ML-DFT (PBEsol) gives LiLaN (P4/nmm) an estimated E_gap of 0.00 eV.